These calculated values have been blurred a little, so none is exact

zinc blende GaAs, As_Ga-Be_Ga / approximate HSE / binding energy Eb for (As_Ga–Be_Ga) (q = -1) from As_Ga (q = 0) + Be_Ga (q = -1) (> 0 is attractive) 0.33 eV
anatase TiO2 in I4_1/amd, no. 141, F_O-V_Ti / approximate HSE (remark: the host may rearrange around F_O–v_Ti(0); the host may rearrange around v_Ti(0)) / binding energy Eb for neutral defects (> 0 is attractive) 2.22 eV